formula  space group  method  estimated bandgap [eV]
HgIn<sub>4</sub>Te<sub>3</sub>  P-43m  ML-DFT-HSE06  0.00
Ca<sub>4</sub>ZrO<sub>6</sub>  R-3c  ML-DFT-HSE06  5.47